# Values estimated by a neural network for materials that may not exist

- monoclinic LaMgGa6 [C2/m, monoclinic]: ML-r²SCAN plasma frequency 4.8 eV